# Predictions of a model fitted to DFT for possibly hypothetical materials

We ran ML-r2SCAN meta-GGA on YScPtGa (Amm2) and found that its intrinsic resistivity at 300 K is 59 micro-ohm cm.

We ran ML-r2SCAN meta-GGA on Y3Si2O6Cl5 (C2/m) and found that its effective hole mass is 5 m0.